Machine-learning estimates, not calculations

crystal & space group & case & functional & result \\
\hline
4H-carborundum & - & complex formed by a substitutional As impurity at the Si site and a substitutional Ga impurity at the C site & estimated HSE06 & E$_b$ (energy released on pairing) for (As$_{Si}$–Ga$_{C}$)$^{••}$ formed from As$_{Si}^{•}$ + Ga$_{C}^{•}$ 0.16 eV \\
baddeleyite-type hafnium(IV) oxide & - & complex formed by a substitutional Sc impurity at the Hf site and a substitutional Ta impurity at the Hf site & surrogate HSE06 & E$_b$ (energy released on pairing) for (Sc$_{Hf}$–Ta$_{Hf}$)′ formed from Sc$_{Hf}$′ + Ta$_{Hf}^{×}$ 0.06 eV \\
α-aluminum(III) oxide & R-3c & complex formed by a substitutional Li impurity at the Al site and an O vacancy & estimated HSE06 & E$_b$ (energy released on pairing) for neutral pair from neutral constituents 7.49 eV \\